compound	space group	system	theory	remark	result
InAs0.375P0.625/In0.125Al0.25Ga0.625As0.3125P0.6875 on GaAs0.3125P0.6875(001)	-	-	ML-HSE06 + spin-orbit coupling	this method failed a lab check	conduction band offset Ec(second layer) − Ec(first layer) 0.60 eV
Fd-3m ZnGa2O4(100) on Pnma Ca2Ge(011)	-	-	ML-r2SCAN+rVV10	this method failed a lab check	work of separation W_sep 2.73 J m-2
junction between AlP and SiGe (Ge fraction 0.375), pseudomorphic on InAs(001)	-	-	ML-HSE06 + spin-orbit coupling	this method failed a lab check	valence band offset Ev(first layer) − Ev(second layer) -0.82 eV
HfTi2N4	Pnma	(001) slab	ML-r2SCAN+rVV10	-	surface energy 1.77 J m-2
amorphous Si75Nb25 oxynitride with 56% N	-	-	ML-r2SCAN+rVV10	a learned potential made the glass	Young modulus 149 GPa
Zr3Cu4Si2 contact to Si(110), with Sb segregation	-	-	ML-r2SCAN meta-GGA	-	interfacial energy 0.75 J m-2
Sr2In2O5	Ima2	H interstitial defect (H_i), in the growth that favours it most	ML-r2SCAN with HSE06 band edges	further charges may be stable	formation energy with the Fermi level at midgap 0.27 eV
tetragonal GeO2(101)/ZnGa2O4(100) interface	-	-	ML-r2SCAN+rVV10 with HSE06 band edges	-	valence band offset Ev(film) − Ev(substrate) 0.72 eV
RbNaGa2Cl8	P-1	-	ML-r2SCAN+rVV10	-	mh* 7.9 m0
Cs2PbF6	P-3m1	-	ML-r2SCAN meta-GGA	-	εs 6.9
PtSnO	P-1	(010) slab	ML-r2SCAN+rVV10	-	surface energy 1.00 J m-2
amorphous SiO2–HfO2 dielectric stack incorporating an interlayer of tellurium oxide	-	-	ML-r2SCAN meta-GGA	a learned potential made the glass; this method failed a lab check; the HfO2 is largely crystalline	Vt shift -0.913 V
Fr2KIrF6	Fm-3m	-	ML-r2SCAN meta-GGA	-	conduction-band effective mass 1.99 m0
Ta24Mo7Bi	Fmmm	-	ML-r2SCAN meta-GGA	-	bulk modulus B0 207 GPa
YScSb6P12O48	C2/c	-	ML-r2SCAN+U	-	predicted electronic band gap 3.81 eV
MgS0.75Te0.25/Si on GaAs(110)	-	-	ML-HSE06 + spin-orbit coupling	this method failed a lab check	conduction band offset Ec(second layer) − Ec(first layer) -0.64 eV
La3Si2GeS3O6	Cmc21	-	ML-r2SCAN+rVV10	-	shear modulus G 36.5 GPa
Ni3Pt on amorphous ZrO2	-	-	ML-r2SCAN meta-GGA	a learned potential made the glass	rigid work of separation 1.90 J m-2
CdSb2Te4	R-3m	-	ML-HSE06 hybrid DFT	-	predicted electronic band gap 0.43 eV
La2Sn5S8	P-3m1	(0001) slab	ML-r2SCAN+rVV10	-	ionization energy 5.62 eV
Al3Zn2Ga2Ge3Ir10	P-3m1	-	ML-r2SCAN meta-GGA	-	bulk modulus B0 237 GPa
junction between BaZr0.25Ti0.75O3 and YSc0.5Lu0.5O3, pseudomorphic on KTaO3(001)	-	-	an ML model of a dielectric-dependent hybrid + spin-orbit coupling	this method failed a lab check	valence band offset Ev(first layer) − Ev(second layer) -0.26 eV
Ti3Pt5 contact to AlP(110)	-	-	ML-r2SCAN with HSE06 band edges	this method failed a lab check	electron Schottky barrier 0.77 eV
Ag2CaSnS4	I-42m	-	ML-r2SCAN meta-GGA	-	predicted electronic band gap 1.28 eV